Output of a DFT surrogate for known or invented materials

According to ML-r2SCAN+rVV10 with HSE06 band edges, monolayer WS2 on Bi(0001) (remark: this method failed a lab check) has an electron barrier of 0.31 eV. According to ML-r2SCAN+rVV10 with HSE06 band edges, ML PtTe2 supported on PdTe2 (remark: this method failed a lab check) has an electron barrier of 0.67 eV. At the ML-r2SCAN+rVV10 with HSE06 band edges level, ML WS2 supported on TiSe2 (remark: this method failed a lab check) shows an electron barrier of 1.60 eV. At the ML-r2SCAN+rVV10 with HSE06 band edges level, monolayer TiS3 on Re(0001) (remark: this method failed a lab check) shows an electron barrier of 0.02 eV. According to ML-r2SCAN+rVV10 with HSE06 band edges, ML GaSe supported on Ru(10-11) (remark: this method failed a lab check) has an electron barrier of 0.96 eV. At the ML-r2SCAN+rVV10 with HSE06 band edges level, ML SnS2 supported on Rh(111) (remark: this method failed a lab check) shows an electron barrier of 0.43 eV. According to ML-r2SCAN+rVV10 with HSE06 band edges, ML PtS2 supported on Ti(10-10) (remark: this method failed a lab check) has an electron barrier of 2.02 eV. According to ML-r2SCAN+rVV10 with HSE06 band edges, ML MoTe2 supported on Ta(110) (remark: this method failed a lab check) has an electron barrier of 0.67 eV. According to ML-r2SCAN+rVV10 with HSE06 band edges, ML WSi2N4 supported on Ru(10-11) (remark: this method failed a lab check) has an electron barrier of 0.61 eV. According to ML-r2SCAN+rVV10 with HSE06 band edges, ML MoTe2 supported on NiTe2 (remark: this method failed a lab check) has an electron barrier of 0.74 eV. At the ML-r2SCAN+rVV10 with HSE06 band edges level, ML SnO supported on CoSi2(111) (remark: this method failed a lab check) shows an electron barrier of 1.58 eV. At the ML-r2SCAN+rVV10 with HSE06 band edges level, monolayer HfS2 on Pb(111) (remark: this method failed a lab check) shows an electron barrier of 0.25 eV. At the ML-r2SCAN+rVV10 with HSE06 band edges level, ML phosphorene supported on Se(111) (remark: this method failed a lab check) shows an electron barrier of 0.78 eV. According to ML-r2SCAN+rVV10 with HSE06 band edges, monolayer h-BN on ZrTe2 (remark: this method failed a lab check) has an electron barrier of 3.85 eV. According to ML-r2SCAN+rVV10 with HSE06 band edges, ML MoSi2N4 supported on Sb(0001) (remark: this method failed a lab check) has an electron barrier of 0.59 eV. According to ML-r2SCAN+rVV10 with HSE06 band edges, ML PdSe2 supported on NiSi2(110) (remark: this method failed a lab check) has an electron barrier of 0.96 eV. At the ML-r2SCAN+rVV10 with HSE06 band edges level, ML PtS2 supported on WSi2(110) (remark: this method failed a lab check) shows an electron barrier of 1.09 eV. At the ML-r2SCAN+rVV10 with HSE06 band edges level, ML PtS2 supported on Ni(111) (remark: this method failed a lab check) shows an electron barrier of 1.24 eV. According to ML-r2SCAN+rVV10 with HSE06 band edges, ML MoSSe (S side down) supported on RhTe2 (remark: this method failed a lab check) has an electron barrier of 0.59 eV. At the ML-r2SCAN+rVV10 with HSE06 band edges level, ML WSe2 supported on Zn(0001) (remark: this method failed a lab check) shows an electron barrier of 0.72 eV. According to ML-r2SCAN+rVV10 with HSE06 band edges, monolayer TiS3 on Al(111) (remark: this method failed a lab check) has an electron barrier of 0.16 eV. According to ML-r2SCAN+rVV10 with HSE06 band edges, ML ZrS3 supported on PdBi2 (remark: this method failed a lab check) has an electron barrier of 0.06 eV. According to ML-r2SCAN+rVV10 with HSE06 band edges, monolayer ZrNCl on Ta(110) (remark: this method failed a lab check) has an electron barrier of -0.05 eV. At the ML-r2SCAN+rVV10 with HSE06 band edges level, ML Sb2Te3 supported on Ta(111) (remark: this method failed a lab check) shows an electron barrier of 0.02 eV. At the ML-r2SCAN+rVV10 with HSE06 band edges level, ML PbI2 supported on Os(10-10) (remark: this method failed a lab check) shows an electron barrier of 0.22 eV. According to ML-r2SCAN+rVV10 with HSE06 band edges, monolayer MoSSe (S side down) on Ti(10-11) (remark: this method failed a lab check) has an electron barrier of 0.98 eV. According to ML-r2SCAN+rVV10 with HSE06 band edges, ML MoSi2N4 supported on Co(0001) (remark: this method failed a lab check) has an electron barrier of 0.40 eV. According to ML-r2SCAN+rVV10 with HSE06 band edges, ML α-In2Se3 (octahedral In down) supported on Sc(0001) (remark: this method failed a lab check) has an electron barrier of 0.13 eV. At the ML-r2SCAN+rVV10 with HSE06 band edges level, monolayer TiS3 on Cu3Au(111) (remark: this method failed a lab check) shows an electron barrier of 0.19 eV. At the ML-r2SCAN+rVV10 with HSE06 band edges level, ML SnSe2 supported on Mo(110) (remark: this method failed a lab check) shows an electron barrier of 0.49 eV. At the ML-r2SCAN+rVV10 with HSE06 band edges level, ML α-In2Se3 (tetrahedral In down) supported on RuO2(110) (remark: this method failed a lab check) shows an electron barrier of 0.96 eV. According to ML-r2SCAN+rVV10 with HSE06 band edges, ML WSSe (S side down) supported on NbN(100) (remark: this method failed a lab check) has an electron barrier of 0.31 eV.